Values estimated by a neural network for materials that may not exist (not simulated directly).

With ML-r²SCAN, we obtain for a LaTe/3C-SiC(100) Schottky junction an interface energy of 1.8 J/m^2. Calculations on a MoIr3/AlGaN2(000-1) Schottky junction with ML-r²SCAN yield an interface energy of 2.1 J/m^2.